# Values estimated by a neural network (not calculations)

AsSbI6 (space group C2)
functional: ML-HSE06 hybrid DFT
estimated electronic band gap: 2.2 eV

ordered Zn2Zr0.5Ti0.5O4 (space group C2/m)
functional: ML-DD-RSH-CAM
estimated electronic band gap: 5.1 eV

Y2Hf3Sc4Ni3O18 (space group R3)
functional: ML-HSE06 hybrid DFT
estimated electronic band gap: 5.3 eV

ZrCa2O4 (space group P4_2/ncm)
functional: an ML model of an optimally tuned hybrid with spin-orbit coupling
estimated electronic band gap: 6.3 eV

ZnBi (space group P21/c)
functional: ML-HSE06 hybrid DFT
estimated electronic band gap: 0.0 eV

ZnCs2Te2 (space group P-4m2)
functional: ML-HSE06 hybrid DFT
estimated electronic band gap: 2.0 eV

Ba3Ge4O12 (space group P4/mmm)
functional: ML-HSE06 hybrid DFT
estimated electronic band gap: 0.3 eV

ordered Cs0.8K0.2F (space group I4/m)
functional: ML-HSE06 hybrid DFT
estimated electronic band gap: 7.4 eV

W4CuLa2ZrO16 (space group P1)
functional: ML-HSE06 hybrid DFT
estimated electronic band gap: 1.6 eV

HfIn16Pb7O40 (space group Fmm2)
functional: ML-HSE06 hybrid DFT
estimated electronic band gap: 1.8 eV

Au3Hg16GaSe12 (space group R32)
functional: ML-HSE06 hybrid DFT
estimated electronic band gap: 0.9 eV

AuNpP2O8 (space group P-1)
functional: ML-GW (G0W0@r2SCAN)
estimated electronic band gap: 2.1 eV